# Output of a DFT surrogate (not calculations)

Calculations on Li3Y2PaSe6 (C2/m) with ML-r2SCAN meta-GGA yield an estimated band-gap energy (incl. SOC) of 0.01 eV.

With ML-r2SCAN shifted to the HSE06 gap, we obtain for RbRh(IO3)4 (C2) a photon energy hν at the 1 per micron onset of direct absorption of 3.71 eV.

With ML-r2SCAN with HSE06 band edges, we obtain for Ge on P's site in FeP4 (P21/c) (in the growth that favours it most) (remark: further charges may be stable) a defect formation energy of the 0 charge state for EF at the valence band edge of 1.11 eV.

With ML-r2SCAN + SOC, we obtain for GaSiAsO5 (C2/c) a hole-band spin splitting of 0.00 meV.

Calculations on BaPdP2 (P3) with ML-r2SCAN meta-GGA yield a mass density of 5.46 g cm⁻³.

Calculations on ZnY2O4 (Cmcm) with ML-r2SCAN meta-GGA yield a F_vib including zero-point energy at 100 K of 55.1 meV atom⁻¹.

With ML-r2SCAN meta-GGA, we obtain for Cu6SiO8 (I422) a cohesion energy calculated with SO coupling of 4.49 eV per atom.

Calculations on a Hf monovacancy in Hf3GeO8 (I-42m) with ML-HSE06 hybrid DFT (remark: further charges may be stable) yield a transition level ε(0/−1) measured down from the CBM of 4.80 eV.

Calculations on H on O's site in Y3Ga5O12 (Ia-3d) (in the growth that favours it most) with ML-r2SCAN with HSE06 band edges (remark: further charges may be stable) yield a defect formation energy of the -1 charge state for EF at the valence band edge of 6.92 eV.

With ML-r2SCAN shifted to the HSE06 gap, we obtain for Al2Ga2Sb2AsP (P-1) a long-wavelength refractive index of 3.22.

With ML-r2SCAN meta-GGA, we obtain for Er5Sc5Si2 (P-3m1) a F_vib including zero-point energy at 600 K of -182 meV atom⁻¹.

With ML-r2SCAN meta-GGA, we obtain for Mn2ZnN (C2/m) a stiffness coefficient c33 of 222 GPa.